Approximate values from a learned model for possibly hypothetical materials

compound & space group & method & remark & highest optical phonon frequency at Γ [cm^-1] \\
\hline
ZnCo2Se4 & P42/mnm & ML-DFT-r2SCAN & without LO-TO splitting & 299 \\
Tl$_{4}$Fe$_{6}$O$_{15}$ & Cc, #9 & ML-DFT-HSE06 & without LO-TO splitting & 688 \\
Sr$_{5}$(BO$_{3}$)$_{3}$(CN) & C222$_{1}$, #20 & ML-DFT-r2SCAN & without LO-TO splitting & 2088 \\
BaV$_{6}$O$_{16}$ & P$\bar{1}$, #2 & ML-r²SCAN+rVV10 & without LO-TO splitting & 1047 \\
Cu2BeSiO2S2 & Fmm2 & ML-r²SCAN+rVV10 & without LO-TO splitting & 878 \\
Sr$_{3}$Ti$_{2}$O$_{7}$ & Cmc2$_{1}$, #36 & ML-DFT-r2SCAN & without LO-TO splitting & 750 \\
TlBa$_{4}$Bi$_{3}$O & I4/mcm, #140 & ML-r²SCAN+rVV10 & without LO-TO splitting & 292 \\
RaSiO3 & P63/mmc & ML-DFT-r2SCAN & without LO-TO splitting & 848 \\